Machine-learning estimates, not calculations

According to ML-estimated r2SCAN, Al hopping between interstitial positions in zincblende ZnS (space group F-43m, #216) (q = +1) has a migration barrier of 1.04 eV.

At the estimated r2SCAN level, Co hopping between interstitial positions in 3C-SiC (space group F-43m, #216) (q = +1) shows a migration barrier of 2.76 eV.

According to ML-predicted r2SCAN, diffusion of the N(O)-V(O) complex in polar orthorhombic HfO2 (space group Pca2_1, #29) (q = -1) has a migration barrier of 2.82 eV.

At the ML-estimated HSE06 level, Fe hopping between interstitial positions in rhombohedral LaAlO3 (space group R-3c, #167) (q = +1) shows a migration barrier of 1.75 eV.

At the estimated HSE06 level, Cr hopping between interstitial positions in corundum Al2O3 (space group R-3c, #167) (q = +1) shows a migration barrier of 3.08 eV.

At the ML-estimated HSE06 level, C hopping between interstitial positions in α-quartz GeO2 (space group P3_121, #152) (q = +2) shows a migration barrier of 1.35 eV.

According to ML-HSE06, vanadium hopping between interstitial positions in garnet Y3Al5O12 (space group Ia-3d, #230) (q = +5) has a migration barrier of 1.38 eV.

At the ML-estimated r2SCAN level, Ag hopping between interstitial positions in tetragonal ZrO2 (space group P4_2/nmc, #137) (q = +2) shows a migration barrier of 1.87 eV.